Estimates, from a fitted model

# ML-estimated highest phonon frequency [meV]; ML-estimated enthalpy of formation [eV atom⁻¹]; ML-estimated thermal conductivity [W/(m K)]
FeS2N5Br (space group P2_1/c) is 205 0.31 3.03
LiAgB2 (space group P-6m2) is 137 -0.10 35.5
Gd6Mo10O39 is 117 -2.6 2.17
Rb2TbKCl6 is 34.5 -2.4 0.93
Ag2PdCl6 is 41.9 -0.58 0.83
Ag2Hg7As4Br6 is 29.6 -0.34 0.351
Cs2LiLaF6 is 54.1 -3.6 1.04
GaO2 (space group Fm-3m) is 89.3 -1.6 12.5